ML-r2SCAN with HSE06's shift gives a-Ti0.41Zr0.38La0.21O1.895 (remark: a learned potential made the glass; this method failed a lab check) a predicted Tauc band gap of 4.41 eV. ML-r2SCAN+rVV10 with HSE06 band edges gives Pnma Sb2S3(100) on I-42d ZnSiAs2(110) a valence-band offset (Sb2S3 minus ZnSiAs2) of -1.10 eV. ML-r2SCAN with HSE06 band edges gives Mg(In) in In2Si5Te6S in I-42d (remark: further charges may be stable) a (0/1−) thermodynamic transition level above the valence band edge of 0.35 eV. ML-r2SCAN+U gives CdAlNpO6 in P-31c (remark: without LO-TO splitting) a top zone-centre optical mode of 762 1/cm. an ML model of an optimally tuned hybrid with spin-orbit coupling predicts that PtSiO4 in P-3 has a predicted bandgap of 4.38 eV. ML-r2SCAN+rVV10 predicts that Ba2CeThP4 in P2/m has an enthalpy of formation of -1.51 eV per atom. ML-r2SCAN meta-GGA gives the (111) surface of SnGa3 in P-4m2 a γ_surf of 0.62 J/m2. ML-HSE06 hybrid DFT gives W6Hf2V5Re3B32 in Pm a predicted bandgap of 0.00 eV. ML-r2SCAN, quasi-harmonic to first order predicts that Na5Bi4Ge4O16F in I-4 has an average linear CTE at 300 K (r2SCAN) of 12.4 ppm/°C. ML-r2SCAN with hybrid band edges predicts that Ge covered by amorphous Si0.7Dy0.3O1.85 (remark: a learned potential made the glass; this method failed a lab check; 4f levels left out) has a conduction band discontinuity (barrier for electrons) of 3.79 eV. ML-r2SCAN with HSE06 band edges gives an Au5Sn/AlN(0001) Schottky junction (remark: this method failed a lab check) an n-SBH of 2.35 eV. an ML model of a learned potential predicts that a-Si0.53Y0.39Mg0.08O1.725 has a volumetric mass density of 3.57 g/cm³. ML-r2SCAN meta-GGA predicts that CaFeAsC2F7 in P4/nmm (remark: without LO-TO splitting) has a top zone-centre optical mode of 1497 1/cm. ML-r2SCAN+U gives Y3TiO6 in Cmmm an enthalpy of formation of -3.73 eV per atom. ML-r2SCAN and r2SCAN+rVV10 gives YLiTeS in Pmma a total (electronic + ionic) dielectric constant of 13.7. ML-r2SCAN+rVV10 with HSE06 band edges predicts that Pnma Fe3C(010) on Pnma LaYO3(110) (remark: this method failed a lab check) has an n-SBH of 2.75 eV.